Compound; Space group; Method; Electronic permittivity
TlCu(SO₄)(OH); P2₁/m; ML-r²SCAN+rVV10 and HSE06; 3.2